Approximate values from a learned model for real and hypothetical materials (not first-principles results)

According to ML-r2SCAN+rVV10, amorphous GeTeSeS (atomic ratio Ge:Te:Se:S = 35:13:30:22) (remark: a learned potential made the glass) has a density of 4.08 g/cm³.
At the ML-r2SCAN level, a neutral V_B center in hexagonal YCo3ZnB (#191) (B-rich limit) shows a formation energy of 1.75 eV.
At the ML-r2SCAN+rVV10 level, La15Cu9Ni2Hg2 (Cmme) shows a shear modulus of 16.9 GPa.
According to an ML model of a dielectric-dependent hybrid with spin–orbit coupling, La0.5Bi0.5ScO3/SrGeO3 on SrTiO3(001) (remark: this method failed a lab check) has an electron barrier from the first layer into the second of -2.37 eV.
At the ML-r2SCAN+rVV10 with HSE06 band edges level, interstitial S in YAg2SbSe2S2 (P2/m) (remark: further charges may be stable) shows a transition level above valence band (+1/0) of 0.13 eV.
According to ML-r2SCAN, cubic Sc6Sn2B (#225) has a shear modulus of 50 GPa.
At the ML-r2SCAN level, cubic AgSbF6 (silver hexafluoroantimonate(V)) (#225) shows a predicted band gap of 2.09 eV.
At the ML-r2SCAN level, monoclinic K2Cd(TeO3)2 (#15) shows a formation energy of -1.45 eV/atom.
At the ML-r2SCAN+rVV10 level, amorphous Si–Mg–B–O–N (24.1 at.% Si, 8 at.% Mg, 6.1 at.% B, 54.3 at.% O and 7.4 at.% N) (remark: a learned potential made the glass) shows a formation energy of -2.64 eV/atom.
According to ML-r2SCAN, a neutral V_Si center in tetragonal Sr4FeSiAu6 (#141) (Si-rich limit) has a formation energy of 1.38 eV.
According to ML-r2SCAN, a pair of Sc_N and N_Sc antisite defects in cubic Sc3NB (#221) (charge: 0) has an energy to exchange two nearby atoms of 9.65 eV.
According to ML-HSE06, amorphous GeSbTe (atomic ratio Ge:Sb:Te = 13:5:82) (remark: a learned potential made the glass) has a predicted gap without tail states of 1.19 eV.
At the ML-G0W0 with spin-orbit coupling level, orthorhombic K6Ir2O9 (#63) shows a predicted band gap of 2.16 eV.
At the ML-r2SCAN with HSE06 band edges level, the interface between LaCu2 and AlGaSb2(001) (remark: this method failed a lab check) shows an electron barrier of 0.13 eV.
At the ML-r2SCAN+rVV10 level, monoclinic Hf16H6CoN10 (#14) shows a bulk modulus of 215 GPa.
According to ML-r2SCAN+rVV10 with HSE06 band edges, the CoSi2(110)/single-layer Bi2Te3 junction (remark: this method failed a lab check) has an electron barrier of -0.61 eV.
According to ML-r2SCAN, a Ba3Sr electrode on a-HfSiO4 (remark: a learned potential made the glass; this method failed a lab check) has an effective work function of 3.62 eV.
According to ML-r2SCAN, tetragonal Cu4RhH4 (1 2 0) (#87) has a work function of 4.67 eV.
At the ML-r2SCAN level, the (10-10) surface of Ti3NbAu2C2 (P3m1) shows a work function of 4.07 eV.
At the ML-r2SCAN+rVV10 level, the Y2Co5 bilayer (remark: this method failed a lab check) shows a work of separation of 0.387 J/m².
According to ML-HSE06, amorphous Y68Sb28Ta4 oxide (remark: a learned potential made the glass) has a predicted gap with tail states of 4.43 eV.
At the ML-r2SCAN+D3 level, amorphous GaGeTe (atomic ratio Ga:Ge:Te = 15:5:80) (remark: a learned potential made the glass) shows a formation energy of -0.04 eV/atom.
At the ML-r2SCAN level, tetragonal Ca5AuFe4 (#123) shows a plasma frequency of 3.07 eV.
According to ML-r2SCAN, the interface between Mn5Si3 and GaN(000-1) has an interface energy of 2.96 J/m².
At the ML-r2SCAN level, the (2 0 -1) surface plane of monoclinic YAlO3 (yttrium monoaluminate) (#12) (from the bulk band edges) shows an ionization energy of 7.18 eV.
At the ML-r2SCAN+rVV10 level, monoclinic ScGa2Br5 (1 1 -1) (#15) shows an ionization energy of 6.15 eV.
According to an ML model of a dielectric-dependent hybrid with spin–orbit coupling, the SrHfO3–PbHf0.5Sn0.5O3 heterointerface, coherently strained to (001)-oriented Ba0.5Pb0.5Sn0.5Ti0.5O3 (remark: this method failed a lab check) has a hole barrier from the first layer into the second of -1.03 eV.
According to ML-r2SCAN, amorphous B63Y37 oxide (remark: a learned potential made the glass) has a static dielectric constant of 9.5.
According to ML-r2SCAN+rVV10, amorphous Ge15Sn12Se73 (remark: a learned potential made the glass) has a density of 4.46 g/cm³.
According to an ML model of a learned potential, amorphous Si18.8Al17.4O63.8 has a density of 2.46 g/cm³.
According to ML-r2SCAN+rVV10, triclinic TlInF6 (#1) has a hole mass of 4.7 m_e.
According to ML-HSE06 with spin–orbit coupling, the InAlAs (In fraction 0.4375)–AlGaSb (Al fraction 0.1875) heterointerface, coherently strained to (001)-oriented InAs (remark: this method failed a lab check) has an electron barrier from the first layer into the second of 0.41 eV.